Estimates from a network trained on simulations for materials that may not exist (not calculations):

Li2Te2O7 (P-1, No. 2)
functional: ML-r²SCAN
mean longitudinal polar phonon: 70.8 meV